Surrogate-model predictions

bixbyite Sc2O3, N interstitial migration, 1- charge state by ML-DFT-r2SCAN -> migration barrier 1.52 eV